Estimated by a model fitted to DFT

Within surrogate HSE06, the 1NN complex of an interstitial Cr atom with Ga at a site normally held by Hf in HfZrO4 in Pc (an ordered alloy) (remark: shallow levels aren't counted) is found to have a transition level above valence band (0/-1) of 4.03 eV.

Within ML-predicted HSE06, Mn on the In sublattice paired with the Mg_In substitutional defect at nearest-neighbour distance in bixbyite In2O3 (remark: shallow levels aren't counted) is found to have a +1/0 charge-state transition energy above the VBM of 0.95 eV.

Within ML-predicted HSE06, a complex of Li in place of one Al atom and Sn substituting for Al in α-Al2O3 (remark: shallow levels aren't counted) is found to have a ε(0/-1) referenced to the valence band edge of 1.07 eV.

The complex formed by a vanadium interstitial and Sn substituting for Ga in β-gallia was studied in estimated HSE06 (remark: shallow levels aren't counted), where its (2+/3+) defect level above the top of the valence band equals 2.77 eV.